Estimates for ideal, clean interfaces

## I41/amd Mo2N(001) on Fm-3m LaH2(110)
estimated r²SCAN+rVV10 results
ideal work of separation: 1.74 J/m2

## Si2N2O(100) covered by LaGa2(0001)
estimated r²SCAN+rVV10 results
remark: this method failed a lab check: work of separation
ideal work of separation: 4.01 J/m2

## PdAs2(100) covered by ZrMo2(100)
estimated r²SCAN+rVV10 results
ideal work of separation: 3.75 J/m2

## I41/amd NbBO4(110) on Fm-3m PbSe(110)
estimated r²SCAN+rVV10 results
ideal work of separation: 0.36 J/m2

## Co2MnSn(111) covered by TaTe2(20-1)
estimated r²SCAN+rVV10 results
ideal work of separation: 1.82 J/m2

## Cu2HgSiSe4(010) covered by CaSe(100)
estimated r²SCAN+rVV10 results
ideal work of separation: 0.38 J/m2

## Ba2ZnSb2(010) covered by Cu2GeS3(010)
estimated r²SCAN+rVV10 results
ideal work of separation: 0.8 J/m2

## Rh2P(100) covered by Mo2GaC(0001)
estimated r²SCAN+rVV10 results
ideal work of separation: 5.51 J/m2

## cubic LaAlO3(110) covered by Ag2O(110)
estimated r²SCAN+rVV10 results
ideal work of separation: 1.12 J/m2

## Sr3BiN(110) covered by Y2C(10-14)
estimated r²SCAN+rVV10 results
remark: this method failed a lab check: work of separation
ideal work of separation: 0.69 J/m2

## TiB2(10-12) covered by AuSn(10-11)
estimated r²SCAN+rVV10 results
ideal work of separation: 2.72 J/m2

## Sr3As4(110) covered by ZnRh2O4(100)
estimated r²SCAN+rVV10 results
ideal work of separation: 2.68 J/m2